Surrogate-model predictions

Compound & Method & Remark & Work of separation [J/m²] \\
\hline
Cu(110) (Fm3̄m)/NiSi₃P₄(100) (I4̄2m) stack & ML-predicted r2SCAN+rVV10 & this method failed a lab check: work of separation & 2.2 \\
P63mc ZnS(0001)A on P63/mmc Li3As(0001) & ML-predicted r2SCAN+rVV10 & - & 0.6 \\